melt-quenched amorphous Si0.33B0.3Al0.3Zn0.07O1.63 by ML-r2SCAN with HSE06's shift (remark: a learned potential made the glass; this method failed a lab check) => estimated Tauc-plot optical bandgap 6.07 eV
amorphous In38W26Sn24Mg12 oxide by ML-r2SCAN with HSE06's shift (remark: a learned potential made the glass; this method failed a lab check) => estimated Tauc-plot optical bandgap 3.64 eV
amorphous Si81Zr19 oxynitride with 35% N by ML-r2SCAN with HSE06's shift (remark: a learned potential made the glass; this method failed a lab check) => estimated Tauc-plot optical bandgap 4.00 eV
melt-quenched amorphous S0.46Ge0.37Bi0.17 by ML-r2SCAN with HSE06's shift (remark: a learned potential made the glass; this method failed a lab check) => estimated Tauc-plot optical bandgap 0.95 eV
melt-quenched amorphous B0.59Y0.41Ox by ML-r2SCAN with HSE06's shift (remark: a learned potential made the glass; this method failed a lab check) => estimated Tauc-plot optical bandgap 6.49 eV
melt-quenched amorphous Al0.46Ta0.29Ti0.25O1.92 by ML-r2SCAN with HSE06's shift (remark: a learned potential made the glass; this method failed a lab check) => estimated Tauc-plot optical bandgap 4.37 eV
melt-quenched amorphous aluminum lanthanum oxynitride (Al0.78La0.22O0.435N0.71) by ML-r2SCAN with HSE06's shift (remark: a learned potential made the glass; this method failed a lab check) => estimated Tauc-plot optical bandgap 3.88 eV
melt-quenched amorphous As0.39Se0.33Ba0.28 by ML-r2SCAN with HSE06's shift (remark: a learned potential made the glass; this method failed a lab check) => estimated Tauc-plot optical bandgap 1.77 eV